Estimates, from a fitted model

# ML-estimated bandgap [eV]; ML-estimated highest optical phonon frequency [cm⁻¹]
Gd3.72Sc0.28S6: 2.28 345
PbMo0.87W0.13O4: 3.49 921
Sr2Zn0.96Co0.04MoO6: 2.30 823
Cd3As0.61P1.39: 0.35 299
BaSe0.98S0.02O4: 5.22 958
Ca2MgSi1.9Ge0.1O7: 6.84 1010
BaCaSi2GeO8: 5.70 1070
KYb(VS3)2: 0.71 430
K3Ga3Si7S20: 3.72 601
SrBe2Sb2: 0.75 468
In0.13Al0.64Ga0.207B0.023N: 4.17 833
Mg2GaFeO5: 2.46 727
BaGd2CuTe3S3: 0.91 308
NaRhSe2: 0.94 234
Lu0.61Er0.39VO4: 3.65 907
Gd0.25Sm0.75Al3S6: 2.82 484